1. amorphous As37Ga11Ge7S45: an ML model of a learned potential dens. 3.54 g/cm³
2. melt-quenched amorphous SiO$_2$–La$_2$O$_3$–SrO (66.7 mol% SiO$_2$, 17 mol% La$_2$O$_3$, 16.4 mol% SrO): an ML model of a learned potential dens. 3.93 g/cm³
3. melt-quenched amorphous Al$_{11}$As$_{28}$Sb$_{61}$ (at.%): an ML model of a learned potential dens. 5.50 g/cm³
4. amorphous Si26Ga17Se57: an ML model of a learned potential dens. 3.72 g/cm³